Predictions of a model fitted to DFT for possibly hypothetical materials.

ML-r2SCAN+U run on SrTi4P4Pb3W2O24 [P21/c, No. 14] finished: hole effective mass mh* = 11.7 mₑ
ML-r2SCAN run on La23RhAl72 [P-6m2] finished: room-temperature resistivity = 69 μΩ cm
ML-r2SCAN run on Hf6Si6IrAu [Cm, No. 8], (001) slab finished: surface formation energy = 1.55 J/m2
ML-r2SCAN run on AlHoS3 [Pnma, No. 62] (remark: without LO-TO splitting) finished: highest-frequency Γ mode without LO–TO splitting = 430 cm-1
ML-r2SCAN run on ZnGa2S4 [Fd-3m, No. 227], (111) slab finished: surface formation energy = 0.52 J/m2
ML-r2SCAN run on Y3CuSiSe7 [Amm2, No. 38] finished: clamped-ion permittivity ε∞ computed with the r2SCAN functional = 7.81
ML-r2SCAN+rVV10 run on C10H6Sr2Br10O6 [C2/c, No. 15] finished: hole effective mass mh* = 5.4 mₑ
ML-r2SCAN+rVV10 run on TiAlN2(001) [rock salt (100)]/BaF2(110) (remark: this method failed a lab check) finished: interface separation energy = 0.78 J/m2
ML-r2SCAN run on Hf2Cr4P3 [P-62m, No. 189] finished: bulk modulus = 144 GPa
ML-r2SCAN+U run on CuMgAs2S7 [Pmc21, No. 26] finished: predicted Eg = 0.24 eV
ML-r2SCAN with HSE06 band edges run on Ge5Si11 [P1, No. 1], Sb-on-Ge substitution (SbGe) (remark: further charges may be stable) finished: (+/0) charge transition level above the VBM = 1.03 eV
ML-r2SCAN+rVV10 run on amorphous H47C32B21 at 2.288 g/cm³ (remark: a learned potential made the glass) finished: elastic modulus = 301 GPa
ML-r2SCAN run on Pa2Mn2Br [P63/mmc, No. 194] finished: ΔHf = -0.31 eV/atom
ML-r2SCAN run on MgPd4Ag4 [Fm-3c, No. 226] finished: average linear thermal expansivity at T = 300 K = 15.3 ppm/K
ML-TASK run on PSbO [Cmcm, No. 63] finished: predicted Eg = 0.00 eV
ML-r2SCAN with HSE06 band edges run on Ti/3C-SiC(001) (remark: this method failed a lab check) finished: electron injection barrier = 0.12 eV